Output of a DFT surrogate

ML-r2SCAN run on glassy W89N11 (remark: a learned potential made the glass; the modulus is about 15% above a fully relaxed glass's) finished: elastic modulus = 235 GPa
ML-r2SCAN+rVV10 run on glassy Y0.38Al0.27Hf0.24Si0.11O0.67N0.67 (remark: a learned potential made the glass) finished: elastic modulus = 137 GPa
ML-r2SCAN+rVV10 run on glassy Al0.54Si0.46O0.692N0.692 (remark: a learned potential made the glass) finished: elastic modulus = 186 GPa
ML-r2SCAN+rVV10 run on glassy Ge40Si20As40 (remark: a learned potential made the glass) finished: elastic modulus = 65 GPa
ML-r2SCAN+rVV10 run on amorphous Ge50Hf20Si15Ti15 oxide (remark: a learned potential made the glass) finished: elastic modulus = 68 GPa
ML-r2SCAN+rVV10 run on glassy 67.1SiO2-24.2Na2O-8.7ZnO (mol%) (remark: a learned potential made the glass) finished: elastic modulus = 51.6 GPa
ML-r2SCAN+rVV10 run on glassy Ge34Se48Te18 (remark: a learned potential made the glass) finished: elastic modulus = 18.6 GPa
ML-r2SCAN+rVV10 run on glassy 69.1SiO2-12.3B2O3-11.1K2O-7.4SrO (mol%) (remark: a learned potential made the glass) finished: elastic modulus = 39.6 GPa
ML-r2SCAN+rVV10 run on glassy C71H29 (density 2.171 g/cm³) (remark: a learned potential made the glass) finished: elastic modulus = 235 GPa
ML-r2SCAN+rVV10 run on glassy Mo77H15Si8 (density 2.700 g/cm³) (remark: a learned potential made the glass) finished: elastic modulus = 250 GPa
ML-r2SCAN+rVV10 run on glassy 61.7SiO2-31.9SrO-6.4Al2O3 (mol%) (remark: a learned potential made the glass) finished: elastic modulus = 66 GPa
ML-r2SCAN+rVV10 run on glassy 80ZrO2-15TiO2-5GeO2 (mol%) (remark: a learned potential made the glass) finished: elastic modulus = 135 GPa
ML-r2SCAN+rVV10 run on glassy C37H34Co29 (density 2.349 g/cm³) (remark: a learned potential made the glass) finished: elastic modulus = 211 GPa
ML-r2SCAN+rVV10 run on amorphous Hf83Ba17 oxide (remark: a learned potential made the glass) finished: elastic modulus = 115 GPa
ML-r2SCAN+rVV10 run on glassy 79.1TiO2-9.9Nb2O5-11SiO2 (mol%) (remark: a learned potential made the glass) finished: elastic modulus = 104 GPa
ML-r2SCAN+rVV10 run on glassy Cu52Al31H10C7 (density 2.230 g/cm³) (remark: a learned potential made the glass) finished: elastic modulus = 125 GPa
ML-r2SCAN+rVV10 run on glassy Si0.78Sr0.22O1.251N0.353 (remark: a learned potential made the glass) finished: elastic modulus = 85 GPa
ML-r2SCAN+rVV10 run on glassy 84.4SiO2-9.8La2O3-5.8Al2O3 (mol%) (remark: a learned potential made the glass) finished: elastic modulus = 68 GPa
ML-r2SCAN+rVV10 run on amorphous Zr41Ta41Ti18 oxide (remark: a learned potential made the glass) finished: elastic modulus = 113 GPa
ML-r2SCAN+rVV10 run on glassy 75TiO2-14.4In2O3-10.6Ga2O3 (mol%) (remark: a learned potential made the glass) finished: elastic modulus = 118 GPa
ML-r2SCAN+rVV10 run on amorphous Si48Al28Li16Zr8 oxynitride with 48% N (remark: a learned potential made the glass) finished: elastic modulus = 153 GPa
ML-r2SCAN+rVV10 run on glassy B42S29N23O6 (density 3.049 g/cm³) (remark: a learned potential made the glass) finished: elastic modulus = 273 GPa
ML-r2SCAN+rVV10 run on glassy 56.3CaO-19.8Al2O3-24TiO2 (mol%) (remark: a learned potential made the glass) finished: elastic modulus = 89 GPa
ML-r2SCAN+rVV10 run on glassy As46Ga23S31 (remark: a learned potential made the glass) finished: elastic modulus = 38.6 GPa